# Estimates from a network trained on simulations (not calculations)

With ML-r2SCAN meta-GGA, we obtain for ZnNi5Ir4Rh3 (space group P31m) a highest plasma frequency ωp in any direction of 4.9 eV.
With ML-r2SCAN+rVV10, we obtain for Cs3Ba3Ca3Co6Si6Au7 (space group P4mm) a highest plasma frequency ωp in any direction of 2.8 eV.
With ML-r2SCAN meta-GGA, we obtain for Y2Pd4Ga5 (space group Pnnm) a highest plasma frequency ωp in any direction of 4.6 eV.
Calculations on CaZr3Sc5ZnCo2 (space group P-3m1) with ML-r2SCAN meta-GGA yield a highest plasma frequency ωp in any direction of 2.4 eV.
Calculations on Hf6MnSb2 (space group P-62m) with ML-r2SCAN meta-GGA yield a highest plasma frequency ωp in any direction of 4.0 eV.
With ML-r2SCAN+rVV10, we obtain for SrTh3RuS3 (space group P4/mmm) a highest plasma frequency ωp in any direction of 4.1 eV.
With ML-r2SCAN meta-GGA, we obtain for CuWO3 (space group P4mm) a highest plasma frequency ωp in any direction of 3.9 eV.
With ML-r2SCAN meta-GGA, we obtain for Ba2AuGa (space group P21/m) a highest plasma frequency ωp in any direction of 2.3 eV.